Machine-learning estimates, not calculations

Pnma SnS(100) grown on P-3m1 Ag2BaS2(10-11) / surrogate r2SCAN+rVV10 / work of separation: 0.5 J m⁻²
P4/mmm MnPd(101) grown on F-43m GaAs(100) / surrogate r2SCAN+rVV10 (remark: this method failed a lab check: work of separation) / work of separation: 2.2 J m⁻²
P63/mmc PtSb(10-11) grown on Immm Nb3B4(001) / surrogate r2SCAN+rVV10 / work of separation: 3.7 J m⁻²
SnO2(101)/TiN(001) interface / surrogate r2SCAN+rVV10 (remark: this method failed a lab check: a work of adhesion's change between two substrates) / work of separation: 2.5 J m⁻²
Cmcm Pd3S(001) grown on F-43m GaN(100) / surrogate r2SCAN+rVV10 (remark: this method failed a lab check: work of separation) / work of separation: 3.3 J m⁻²
Fd-3m YPt2(111) on Pm-3m TbHg(111) / surrogate r2SCAN+rVV10 / work of separation: 3.7 J m⁻²
I-4 ZnAl2Se4(100) grown on Fm-3m KH(100) / surrogate r2SCAN+rVV10 / work of separation: 0.3 J m⁻²
P213 RuGe(100) grown on I-42m Zr3GeO8(001) / surrogate r2SCAN+rVV10 / work of separation: 1.7 J m⁻²